Values estimated by a neural network (not first-principles results)

amorphous Co0.53B0.31Cr0.16 | ML-DFT (r2SCAN) (remark: a learned potential made the glass) | energy of formation ΔEf: 0.03 eV per atom
amorphous As75Sc25 oxynitride with 22% N | ML-DFT (r2SCAN) (remark: a learned potential made the glass) | per-atom formation energy: -1.92 eV per atom